Estimated by a model fitted to DFT

P4/nmm ZrS(001) on Fm-3m GdSb(100) / ML-r²SCAN+rVV10 / work of separation W_sep 1.3 J/m2
hexagonal Mo2GaC(0001) deposited on C15 HfMo2(111) / ML-r²SCAN+rVV10 / work of separation W_sep 6.3 J/m2
monoclinic MoO2(10-1) deposited on orthorhombic Ca2SnO4(010) / ML-r²SCAN+rVV10 (remark: this method failed a lab check: work of separation) / work of separation W_sep 1.4 J/m2
LiGaO2(010) with an Al(111) overlayer / ML-r²SCAN+rVV10 (remark: this method failed a lab check: a work of adhesion's change between two substrates) / work of separation W_sep 1.5 J/m2
CoAl(110) on Zr-ended ZrB2(0001) (aluminium diboride structure) / ML-r²SCAN+rVV10 (remark: this method has passed no lab check, and failed one on pairs that react) / work of separation W_sep 4.5 J/m2
hexagonal NbAu2(10-11) deposited on 4H SiC(10-10) / ML-r²SCAN+rVV10 (remark: this method failed a lab check: work of separation) / work of separation W_sep 3.1 J/m2
monoclinic Co2Al9(001) deposited on cubic LaS(100) / ML-r²SCAN+rVV10 / work of separation W_sep 1.6 J/m2
X1-La2SiO5(010) deposited on triclinic Te3SeO8(001) / ML-r²SCAN+rVV10 / work of separation W_sep 0.6 J/m2
hexagonal Nb2GaC(0001) deposited on bcc W(100) / ML-r²SCAN+rVV10 / work of separation W_sep 5.3 J/m2
tetragonal AgIn5Se8(001) deposited on PbFCl-type NdOCl(001) / ML-r²SCAN+rVV10 / work of separation W_sep 0.3 J/m2
cubic CdTe(100) deposited on layered antiperovskite Na4OI2(001) / ML-r²SCAN+rVV10 / work of separation W_sep 0.3 J/m2
W5Si3(101) with a Pt(001) overlayer / ML-r²SCAN+rVV10 (remark: this method has passed no lab check, and failed one on pairs that react) / work of separation W_sep 4.9 J/m2
C40 NbGe2(10-10) deposited on monoclinic LuTaO4(010) / ML-r²SCAN+rVV10 (remark: this method failed a lab check: work of separation) / work of separation W_sep 1.1 J/m2
InTaO4(−111) with an Ir(111) overlayer / ML-r²SCAN+rVV10 (remark: this method failed a lab check: a work of adhesion's change between two substrates) / work of separation W_sep 1.3 J/m2
orthorhombic TiSi(001) deposited on hexagonal Dy(10-10) / ML-r²SCAN+rVV10 / work of separation W_sep 2.8 J/m2
C15 YNi2(111) deposited on monoclinic NbAs2(10-1) / ML-r²SCAN+rVV10 / work of separation W_sep 2.9 J/m2
hexagonal Re(0001) deposited on cubic YH2(111) / ML-r²SCAN+rVV10 / work of separation W_sep 2.9 J/m2
R-3 ZnGeO3(0001) on R-3m Bi2GeTe4(0001) / ML-r²SCAN+rVV10 / work of separation W_sep 0.4 J/m2
orthorhombic CaAg(001) deposited on cubic Ge(111) / ML-r²SCAN+rVV10 (remark: this method failed a lab check: work of separation) / work of separation W_sep 2 J/m2
MAX-phase Ti2GaN(0001) deposited on orthorhombic Bi2TeO6(110) / ML-r²SCAN+rVV10 (remark: this method failed a lab check: work of separation) / work of separation W_sep 6.6 J/m2
Fm-3m PbS(110) on P63/m Ba4Ta2O9(0001) / ML-r²SCAN+rVV10 / work of separation W_sep 0.7 J/m2
MoSi2-type TaNi2(110) deposited on tetragonal MnIr(112) / ML-r²SCAN+rVV10 / work of separation W_sep 4.4 J/m2
L10 MnPt(101) deposited on cubic Rb2O(111) / ML-r²SCAN+rVV10 (remark: this method failed a lab check: work of separation) / work of separation W_sep 0.6 J/m2
rhombohedral Ti8C5(0001) deposited on hexagonal YGa2(10-11) / ML-r²SCAN+rVV10 / work of separation W_sep 3.2 J/m2
cubic BaSnO3(110) deposited on orthorhombic Sc2S3(001) / ML-r²SCAN+rVV10 / work of separation W_sep 1.8 J/m2
fcc Ag(100) deposited on hexagonal MnBi(10-10) / ML-r²SCAN+rVV10 / work of separation W_sep 1.3 J/m2
Co(0001) on Bi2O3(010) (bismite structure) / ML-r²SCAN+rVV10 (remark: this method failed a lab check: a work of adhesion's change between two substrates) / work of separation W_sep 1.2 J/m2
Pm-3m Na3OCl(100) on P42/mnm MnO2(100) / ML-r²SCAN+rVV10 / work of separation W_sep 1.4 J/m2
cubic Si(111) deposited on trigonal CaIr2P2(0001) / ML-r²SCAN+rVV10 / work of separation W_sep 2.8 J/m2
rhombohedral KLaO2(10-14) deposited on cubic CdSe(110) / ML-r²SCAN+rVV10 / work of separation W_sep 0.6 J/m2
orthorhombic YSi(010) deposited on tetragonal AlInAs2(112) [zincblende (110)] / ML-r²SCAN+rVV10 (remark: this method failed a lab check: work of separation) / work of separation W_sep 1.4 J/m2
cubic RhSi(111) deposited on rhombohedral Sb2Te3(0001) / ML-r²SCAN+rVV10 (remark: this method failed a lab check: work of separation) / work of separation W_sep 1.3 J/m2